Zr2MnAl (space group P4/mmm), (100) surface | ML-RPBE | adsorption energy of C by RPBE 0.88 eV
Er2P3 (space group Cmcm) | ML-DFT (PBEsol) | phonon-limited resistivity at 300 K 26.1 μΩ cm
Mg0.1875Zn0.8125O/Al0.3125Ga0.6875N on AlN(0001) | ML-HSE06 + spin-orbit coupling (remark: this method failed a lab check) | hole barrier from the first layer into the second 0.21 eV
HfW2(110)/CdAs2O6(10-11) interface | ML-r2SCAN+rVV10 with HSE06 band edges (remark: this method failed a lab check) | electron barrier 0.17 eV
RbIBr3 (space group Pmmn) | ML-HSE06 hybrid DFT | estimated band gap 1.31 eV
K3SbCl8 (space group C222) | ML-HSE06 hybrid DFT | estimated band gap 2.43 eV
BiCoSe2 (space group R-3m) | ML-HSE06 hybrid DFT | estimated band gap 0.00 eV
RaNiS2 (space group P4/nmm), neutral radium vacancy, Ra-rich limit | ML-r2SCAN meta-GGA | formation energy 6.05 eV